ML estimates for real and hypothetical materials (not simulated directly).

With an ML model of the study of a defect (r2SCAN, against HSE06's band edges), we obtain for Cl in an interstitial position in ordered Ga1.75Al0.25O3 [P-1, triclinic] (remark: further charges may be stable) a defect formation enthalpy at mid-gap E_F under the growth conditions most favourable to the defect of 5.52 eV.
With ML-r²SCAN, we obtain for a neutral O-site vacancy in gallium cobalt oxide (GaCoO3) [R3c, rhombohedral] (O-rich chemical potentials) a defect formation energy of 4.10 eV.
Calculations on the NbPdSe5 bilayer with ML-r2SCAN+rVV10 (remark: this method failed a lab check) yield an interfacial work of separation of 0.370 J m⁻².
With ML-r2SCAN+rVV10, we obtain for 1L hafnium diselenide/vanadium ditelluride a work of separation without relaxation of 0.27 J m⁻².